Estimated by a model fitted to DFT

1. m-ZrO2, silicon on the zirconium site paired with a vanadium interstitial defect: estimated HSE06 hybrid DFT binding energy (positive if they attract) (Fermi level at the host's own trapped hole's level) 0.77 eV